A fitted model's guesses (not simulated directly):

BaCu4Te3 (space group Cmcm), lithium atom occupying a copper lattice site (LiCu), in the growth that favours it most; ML-r2SCAN with HSE06 band edges (remark: further charges may be stable); formation energy with Fermi level in mid gap: -0.02 eV
Th2Se5 (space group Pbcn), N on Se's site, in the growth that favours it most; ML-r2SCAN with HSE06 band edges (remark: further charges may be stable); formation energy with Fermi level in mid gap: 2.48 eV
SrHfO3 (space group R-3c), strontium-on-hafnium antisite defect (SrHf), in the growth that favours it most; ML-r2SCAN with HSE06 band edges (remark: further charges may be stable); formation energy with Fermi level in mid gap: 1.25 eV
Ba3InSe4Br (space group I4/mcm), Sn on In's site, in the growth that favours it most; ML-r2SCAN+rVV10 with HSE06 band edges (remark: further charges may be stable); formation energy with Fermi level in mid gap: 0.15 eV